A fitted model's guesses:

Calculations on Br6CrGeTl (P312) with ML-r2SCAN+U+rVV10 yield a spacing between the uppermost valence band and the next one of like spin of 0.265 eV.
Calculations on CaNpRb2S4 (P2/m) with ML-r2SCAN+rVV10 yield a spacing between the uppermost valence band and the next one of like spin of 0.143 eV.
With ML-DFT (r2SCAN), we obtain for Ba2O6PrRu (C2/m) a spacing between the uppermost valence band and the next one of like spin of 0.172 eV.
With ML-r2SCAN+U, we obtain for F6Mn4O (Pm) a spacing between the uppermost valence band and the next one of like spin of 0.041 eV.
Calculations on AgBrF7RbRu (C2/c) with ML-DFT (r2SCAN) yield a spacing between the uppermost valence band and the next one of like spin of 0.028 eV.
With ML-r2SCAN+U, we obtain for MoNa2O6Te (P2_1/c) a spacing between the uppermost valence band and the next one of like spin of 0.002 eV.
With ML-r2SCAN+U, we obtain for As2BaNi2O8 (R-3) a spacing between the uppermost valence band and the next one of like spin of 0.007 eV.
Calculations on C14H14MnN2Sn5Se2 (C2/c) with ML-r2SCAN+rVV10 yield a spacing between the uppermost valence band and the next one of like spin of 0.031 eV.
With ML-r2SCAN+U, we obtain for As5Cr2F12 (C2/m) a spacing between the uppermost valence band and the next one of like spin of 0.182 eV.
With ML-r2SCAN+rVV10, we obtain for Ba2Na3NpSe6 (C2/m) a spacing between the uppermost valence band and the next one of like spin of 0.081 eV.
Calculations on FeORbSe (C2/m) with ML-r2SCAN+rVV10 yield a spacing between the uppermost valence band and the next one of like spin of 0.100 eV.
With ML-r2SCAN+U, we obtain for F13LuMn2TlY (P-1) a spacing between the uppermost valence band and the next one of like spin of 0.176 eV.
With ML-r2SCAN+U+rVV10, we obtain for Br2CoI2Tl2 (P1) a spacing between the uppermost valence band and the next one of like spin of 0.056 eV.
Calculations on CrF12Sn5V (P2_1) with ML-r2SCAN+U yield a spacing between the uppermost valence band and the next one of like spin of 0.036 eV.
Calculations on F4MgMn (P2/c) with ML-r2SCAN+U yield a spacing between the uppermost valence band and the next one of like spin of 0.011 eV.
With ML-r2SCAN+U, we obtain for CoF11NaTe2 (P2_1) a spacing between the uppermost valence band and the next one of like spin of 0.007 eV.
With ML-DFT (r2SCAN), we obtain for Gd3AlCoSb6S11 (P63) a spacing between the uppermost valence band and the next one of like spin of 0.012 eV.
Calculations on FeIn2MnO6 (R3m) with ML-r2SCAN+U yield a spacing between the uppermost valence band and the next one of like spin of 0.297 eV.
Calculations on CrNi2O9Pb2 (P-1) with ML-r2SCAN+U yield a spacing between the uppermost valence band and the next one of like spin of 0.054 eV.
With ML-r2SCAN+U, we obtain for As4Mn3O16Zn3 (I4/mmm) a spacing between the uppermost valence band and the next one of like spin of 0.013 eV.
With ML-DFT (r2SCAN), we obtain for CuO8P2Sn (P2_1/m) a spacing between the uppermost valence band and the next one of like spin of 0.011 eV.
With ML-r2SCAN+U+rVV10, we obtain for CaCl6CrRb (R-3) a spacing between the uppermost valence band and the next one of like spin of 0.003 eV.
Calculations on Ni2O14P3Sn2V (P2_1/c) with ML-r2SCAN+U yield a spacing between the uppermost valence band and the next one of like spin of 0.004 eV.